These calculated values have been blurred a little, so none is exact

Calculations on B on Ga's site next to interstitial Li in wurtzite GaN with approximate HSE06 yield a binding energy associated with B_Ga(0) + Li_i(+1) → B_Ga–Li_i(+1) of 0.39 eV.
Calculations on a La_Al substitution paired with Zn in place of one Al atom in α-Al2O3 with approximate HSE06 (remark: La_Al–Zn_Al(+3) may not be converged; the host may rearrange around La_Al–Zn_Al(+2); the host may rearrange around La_Al–Zn_Al(+3)) yield a +3/+2 thermodynamic level (from VBM) of -0.05 eV.
Calculations on Zr migration by the interstitial mechanism in ZnTe [F-43m] (zinc-blende, charge +1, unpaired electrons: 3) with approximate HSE06 (remark: The search reached its limit of time before it had tried every likely hop, so a lower path is likelier than usual; If the spin changes on the way, to 1 unpaired electrons, the barrier in r2SCAN could be as low as 1.38 eV) yield a diffusion barrier (in all three dimensions) of 2.41 eV.
Calculations on the Ag_Zn-Sn_Zn pair in wurtzite ZnO [P63mc] with approximate HSE06 (remark: at or just beyond a band edge in HSE06) yield a +1/0 thermodynamic level below the CBM of 0.48 eV.
With approximate HSE06, we obtain for a nearest-neighbor pair of a H_i interstitial and a vacant B site in cubic BN an association energy for v_B(-1) + H_i(+1) → v_B–H_i(0) of 5.74 eV.
Calculations on a nearest-neighbor pair of Ta in place of one Hf atom and a La_Hf substitution in o-HfO2 [Pca21] with approximate HSE06 yield a neutral complex dissociation energy of 4.36 eV.
Calculations on Zr at a Sc site beside Si in place of one Sc atom in cubic Sc2O3 [Ia-3] with approximate HSE06 yield a E_B (neutral) of 0.92 eV.
Calculations on an empty La lattice site next to N substituting for O in hexagonal La2O3 with approximate HSE06 (remark: N_O(+4) may not be converged) yield a complex binding energy for total charge +1 of 3.55 eV.
Calculations on sulfur in place of one carbon atom next to a hydrogen interstitial in 4H-SiC with approximate HSE06 (remark: S_C–H_i(+3) is lower with its parts further apart) yield a binding energy of the +3 complex of -0.52 eV.
With approximate r2SCAN, we obtain for mobile interstitial Zn, q = 0 in GaP (zinc-blende) a migration enthalpy (in all three dimensions) of 1.04 eV.
With approximate HSE06, we obtain for the Fe_Ga substitutional defect directly beside a single Be atom replacing Ga in β-Ga2O3 a ε(-1/-2) − E_V of 3.95 eV.
Calculations on Co in interstitial configuration in charge state +1 in MgO [Fm-3m] (rock-salt, unpaired electrons: 2) with approximate r2SCAN yield a migration barrier (in all three dimensions) of 0.74 eV.